Machine-learning estimates, not calculations

[ML-HSE06] A-La2O3, Sn_La-O_i pair (remark: shallow levels aren't counted): (+3/+1) level measured from the valence band maximum = 0.78 eV
[ML-HSE06] C-type Sc2O3, Mg_Sc-V_O pair: binding energy, neutral complex from neutral partners = 3.97 eV
[ML-estimated HSE06] cubic Y2O3 (space group Ia-3), nearest-neighbour configuration of one Ge atom in place of a host Y atom and a single Sc atom replacing Y: complex binding energy for total charge -1 = 0.13 eV
[surrogate HSE06] diamond, Bi on C's site next to Ge on C's site: binding energy (positive if they attract) (Bi_C(+1) + Ge_C(0) → Bi_C–Ge_C(+1)) = -2.04 eV
[surrogate r2SCAN] GaP (space group F-43m), carbon hopping via vacancies, zinc-blende, on Ga's site, paired with a vacancy of Ga, charge -2: long-range migration barrier = 3.1 eV
[ML-HSE06] HfZrO4 (space group Pc), boron at a zirconium site next to substitutional zinc on the zirconium sublattice, an ordered alloy: Fermi-level-dependent binding energy at mid-gap = 0.21 eV
[estimated HSE06] 4H-SiC, complex of an O atom occupying a Si site and Sb on the C site: binding energy (positive if they attract) (O_Si(-2) + Sb_C(+1) → O_Si–Sb_C(-1)) = 3.58 eV
[ML-estimated HSE06] tetragonal SrTiO3, substitutional Hf on the Ti sublattice next to Li on the Ti site: energy released by the reaction Hf_Ti(0) + Li_Ti(-1) + h⁺ → Hf_Ti–Li_Ti(0) = 0.16 eV
[ML-r2SCAN] Ti, Bi_Ti with a neighbouring V_Ti, hcp: energy barrier for diffusion (excluding formation) = 0.79 eV
[ML-HSE06] zinc-blende GaAs, complex of Ba at a Ga site and interstitial Cu: binding energy (attraction positive) for Ba_Ga(-1) + Cu_i(+1) → Ba_Ga–Cu_i(0) = 0.59 eV
[ML-predicted HSE06] bulk 2H-WSe2, F_Se-V_Se complex (remark: shallow levels aren't counted): ε(+1/0) above the valence band maximum = 0.63 eV
[surrogate HSE06] wurtzite AlN, first-neighbour pair formed by one W atom in place of a host Al atom and an interstitial Na atom (remark: shallow levels aren't counted): +4/+3 thermodynamic level (from VBM) = 1.13 eV